Task: estimate the ML-r2SCAN result for CaMg2Au4Ga (R-3m, #166).
Answer: lowest plasmon energy 10.7 eV

Task: estimate the ML-r2SCAN result for MgZnOS (P3m1, #156).
Answer: DOS-weighted average phonon frequency ωav 287 1/cm

Task: estimate the ML-r2SCAN result for HfGaGe (Cmcm).
Answer: interband ε2 at 3 eV 21.7

Q: What does ML-r2SCAN with HSE06 band edges give for a Cr_Ga center in Cu2Ga2TeS3 (C2, #5) (remark: further charges may be stable)?
A: The (0/−) thermodynamic transition level below the conduction band edge is 0.68 eV.

Task: estimate the ML-r2SCAN and PBEsol+U result for CoIn2Se4 (I-4).
Answer: refractive index anisotropy (Δn) 0.037

Q: What does ML-r2SCAN give for YPtAl (Imma, #74)?
A: The elastic constant C44 is 66.6 GPa.

Task: estimate the ML-r2SCAN+rVV10 result for C7H6N4Se (P-1).
Answer: effective hole mass for density of states calculations 6.4 mₑ

Q: What does ML-r2SCAN give for VMnBi2 (Pnma, #62)?
A: The resistivity × MFP along the best axis is 20.4 ×10⁻¹⁶ Ω m².